Students should remember that Au2Cs3I9 [P-3m1, No. 164] has an ML-estimated ionisation potential of 6.0 eV.